| crystal | symmetry | method | electron effective mass along c [m₀] |
|---|---|---|---|
| ordered LiMg0.5Cd0.5GeP9 | P1 | ML-r²SCAN | 0.62 |
| Fe2SbO2(BO3) | Pbam | ML-r²SCAN+U | 0.95 |
| francium lutetium sulfide (FrLuS2) | P6_3/mmc | ML-r²SCAN+rVV10 | 0.51 |
| strontium lanthanum tantalum sulfide (Sr3LaTa3S12) | R3m | ML-r²SCAN | 1.37 |
| ordered SrZr0.5Ti0.5O3 | R3m | ML-r²SCAN | 0.87 |
| Cr3SiGe2O15 | P-1 | ML-r²SCAN+rVV10 | 8.3 |
| lithium calcium nitride (Li4CaN2) | I4_1/amd | ML-r²SCAN | 0.32 |
| GaSiSe3 | P-31m | ML-r²SCAN+rVV10 | 0.32 |
| K8TiPb3W2O15 | P2_1 | ML-r²SCAN | 1.96 |
| Hf3Ag3AsN2O7 | Pbcm | ML-r²SCAN | 0.50 |
| cesium rubidium calcium bromide (CsRb2Ca2Br7) | I4/mmm | ML-r²SCAN+rVV10 | 0.47 |
| CoMnTeO6 | P42nm | ML-r²SCAN+U | 1.50 |
| potassium silver copper selenide (KAg2CuSe2) | I4/mmm | ML-r²SCAN+rVV10 | 0.44 |
| Cu2O3 | Fdd2 | ML-r²SCAN | 1.59 |
| rubidium manganese platinum hydride (Rb2MnPtH6) | P4/mmm | ML-r²SCAN | 0.50 |
| Cs14Rb3Li5Mg3Po6Pb16 | P21 | ML-r²SCAN+rVV10 | 0.85 |
| potassium thallium gallium fluoride (KTlGa2F8) | I-4 | ML-r²SCAN | 1.51 |
| silver magnesium chloride (Ag3MgCl5) | P4/n | ML-r²SCAN+rVV10 | 0.38 |
| rubidium silver fluoride (RbAgF3) | Pnma | ML-r²SCAN | 1.49 |
| ordered Cd0.5Zn0.5Te0.5Se0.5 | I2_12_12_1 | ML-r²SCAN | 0.111 |
| strontium copper scandium telluride (SrCuScTe3) | Pnma | ML-r²SCAN+rVV10 | 1.76 |
| molybdenum selenide (MoSe3) | Pnma | ML-r²SCAN | 1.06 |
| rubidium manganese zinc chloride (Rb9MnZn2Cl15) | Amm2 | ML-r²SCAN+rVV10 | 0.52 |
| ZnNi3Pd2PbF14 | Cm | ML-r²SCAN+U | 5.3 |